Sb4SiSe8 (space group #216), (210) face by ML-r²SCAN+rVV10 -> surface energy σ 0.26 J/m^2
K2Ti3SiGe3Pd2Ru3 (space group #123), (100) face by ML-r²SCAN+rVV10 -> surface energy σ 1.11 J/m^2
CoInY4 (space group #216), (211) face by ML-DFT-r2SCAN -> surface energy σ 1.18 J/m^2
Cr8B (space group #139), (001) face by ML-DFT-r2SCAN -> surface energy σ 2.60 J/m^2
MnW5V6 (space group #71), (011) face by ML-DFT-r2SCAN -> surface energy σ 3.22 J/m^2
HgMg3O4 (space group #65), (010) face by ML-r²SCAN+rVV10 -> surface energy σ 0.84 J/m^2
Zn3Al21Sr7BaC32 (space group #6), (001) face by ML-DFT-r2SCAN -> surface energy σ 0.82 J/m^2
TlAu2Sc2 (space group #127), (201) face by ML-r²SCAN+rVV10 -> surface energy σ 1.35 J/m^2
PbCaBr4 (space group #12), (001) face by ML-r²SCAN+rVV10 -> surface energy σ 0.12 J/m^2
LuYAl6 (space group P4/mmm), (113) surface by ML-DFT-r2SCAN -> surface energy σ 1.30 J/m^2
SrLu2S4 (space group Pnma), (210) surface by ML-r²SCAN+rVV10 -> surface energy σ 0.90 J/m^2
PbIr6YLa (space group #216), (111) face by ML-DFT-r2SCAN -> surface energy σ 1.62 J/m^2
Al3Zn5 (space group #140), (211) face by ML-DFT-r2SCAN -> surface energy σ 0.75 J/m^2
Cu2Zr3P4 (space group #166), (0001) face by ML-r²SCAN+rVV10 -> surface energy σ 0.95 J/m^2
AgNa2SbO4 (space group #123), (110) face by ML-DFT-r2SCAN -> surface energy σ 0.71 J/m^2
Ac5Si3 (space group #140), (112) face by ML-DFT-PBEsol -> surface energy σ 0.80 J/m^2
CrNiC (space group Pbcm), (001) surface by ML-DFT-r2SCAN -> surface energy σ 2.04 J/m^2
CrAlLa2O6 (space group #14), (100) face by ML-DFT-r2SCAN -> surface energy σ 1.55 J/m^2
Zr5Pd13Ge2 (space group I4/m), (110) surface by ML-DFT-r2SCAN -> surface energy σ 1.63 J/m^2
GdAuAs (space group P63mc), (10-10) surface by ML-DFT-r2SCAN -> surface energy σ 1.08 J/m^2
Ti3MgSr2O9 (space group #9), (100) face by ML-DFT-r2SCAN -> surface energy σ 1.19 J/m^2
Ga3YNaSi2 (space group #146), (10-14) face by ML-DFT-r2SCAN -> surface energy σ 0.67 J/m^2
BaPt35 (space group P-6m2), (30-31) surface by ML-DFT-r2SCAN -> surface energy σ 1.58 J/m^2
RuV2Ge (space group #131), (110) face by ML-DFT-r2SCAN -> surface energy σ 2.30 J/m^2